To the reader: each result here is what a machine-learned model estimates the named functional would give, not a calculation or measurement. Some random noise has been added.

The bulk-to-interface transfer energy (dopant energy at the best interface site minus that in the semiconductor) obtained with surrogate DFT (r2SCAN) for interstitial titanium placed at the amorphous alumina-on-Si3Ge(001) interface (remark: an idealized interface; a learned potential made the glass) is -1.81 eV.
Result for ruthenium at an interstitial site placed at the vanadium-on-silicon(110) interface (remark: an idealized interface), surrogate DFT (r2SCAN) level, segregation energy (minimum dopant energy over interface sites minus its energy within the semiconductor): -2.85 eV.
For aluminum on the Si sublattice at the junction of tungsten and silicon(001) (remark: an idealized interface), we find the surrogate DFT (r2SCAN) dopant segregation energy (positive if the dopant prefers the semiconductor interior to every interface site) to be -1.2 eV.
Entry for substitutional selenium on the Si site in the interfacial region of rhodium silicide (FeSi type)/silicon(001) (remark: an idealized interface): surrogate DFT (r2SCAN) segregation energy (final minus initial energy as the dopant leaves the semiconductor interior for the best interface site) = -1.99 eV.
The film-substrate work of separation (including relaxation, with the impurity remaining on the surface where it is more stable) that surrogate r²SCAN+rVV10 assigns to tin(100) in contact with alumina(0001) (corundum type) across an interface containing fluorine at a dose of 1.4e15 cm^-2 (remark: this method failed a lab check: a work of adhesion's change between two substrates) is 1.45 J m-2.
For an overlayer of tin(100) on β-YF3-type yttrium fluoride (010) with 2.7e14 carbon atoms per square centimetre at the buried interface (remark: this method failed a lab check: a work of adhesion's change between two substrates), surrogate r²SCAN+rVV10 gives the work of separation (relaxed, with the impurity staying on whichever surface gives the lower energy) as 0.4 J m-2.
Entry for boron at an interstitial site at the junction of platinum silicide and SiGe(110) (remark: an idealized interface): surrogate DFT (r2SCAN) interfacial segregation energy (energy at the preferred interface site, taking the semiconductor interior as zero) = -3.4 eV.
Within the surrogate hybrid DFT (HSE06) approximation, the binding energy of the complex (neutral pair from neutral constituents, isolated defects minus complex) for Bi on O's site next to Se on O's site in cubic Y2O3 (Ia-3) takes the value about 0.29 eV.
Surrogate DFT (r2SCAN) predicts the segregation energy per atom (most stable interface position minus a position inside the semiconductor) for sulfur at an interstitial site where VIr3 meets SiGe(110) (remark: an idealized interface) to be -2.4 eV.
